Q: What does ML-r2SCAN with HSE06's shift give for amorphous germanium-antimony-tellurium-selenium (12 at.% Ge, 31 at.% Sb, 44 at.% Te and 13 at.% Se) (remark: a learned potential made the glass; this method failed a lab check)?
A: The predicted E_Tauc is 0.69 eV.

Task: estimate the ML-r2SCAN with HSE06's shift result for amorphous B64Si21Sc15 oxide (remark: a learned potential made the glass; this method failed a lab check).
Answer: predicted E_Tauc 6.54 eV

Q: What does ML-r2SCAN with HSE06's shift give for amorphous Hf-La-Pb-Te-O (cation ratio Hf:La:Pb:Te = 47:45:4:4) (remark: a learned potential made the glass; this method failed a lab check)?
A: The predicted E_Tauc is 4.45 eV.

Q: What does ML-r2SCAN with HSE06's shift give for amorphous Al95Ni5 oxide (remark: a learned potential made the glass; this method failed a lab check)?
A: The predicted E_Tauc is 5.00 eV.

Q: What does ML-r2SCAN with HSE06's shift give for amorphous Si₂₅B₇.₇Ge₄O₅₀.₆N₁₂.₇ (remark: a learned potential made the glass; this method failed a lab check)?
A: The predicted E_Tauc is 5.21 eV.

Task: estimate the ML-r2SCAN with HSE06's shift result for amorphous As4S77Te19 (remark: a learned potential made the glass; this method failed a lab check).
Answer: predicted E_Tauc 1.35 eV

Q: What does ML-r2SCAN with HSE06's shift give for amorphous (Si₀.₈₁Hf₀.₁₉)O₂ (remark: a learned potential made the glass; this method failed a lab check)?
A: The predicted E_Tauc is 6.45 eV.

Task: estimate the ML-r2SCAN with HSE06's shift result for amorphous Zr-Al-Hf-O (cation ratio Zr:Al:Hf = 42:37:21) (remark: a learned potential made the glass; this method failed a lab check).
Answer: predicted E_Tauc 5.35 eV

Q: What does ML-r2SCAN with HSE06's shift give for amorphous Al-Si-Bi-O (cation ratio Al:Si:Bi = 35:35:30) (remark: a learned potential made the glass; this method failed a lab check)?
A: The predicted E_Tauc is 4.28 eV.

Task: estimate the ML-r2SCAN with HSE06's shift result for amorphous Sn-In-Hf-O (cation ratio Sn:In:Hf = 66:23:11) (remark: a learned potential made the glass; this method failed a lab check).
Answer: predicted E_Tauc 2.49 eV

Task: estimate the ML-r2SCAN with HSE06's shift result for amorphous silicon-arsenic-antimony-selenium (7 at.% Si, 47 at.% As, 27 at.% Sb and 19 at.% Se) (remark: a learned potential made the glass; this method failed a lab check).
Answer: predicted E_Tauc 0.61 eV

Q: What does ML-r2SCAN with HSE06's shift give for amorphous Hf-Ti-Bi-O (cation ratio Hf:Ti:Bi = 56:28:16) (remark: a learned potential made the glass; this method failed a lab check)?
A: The predicted E_Tauc is 4.04 eV.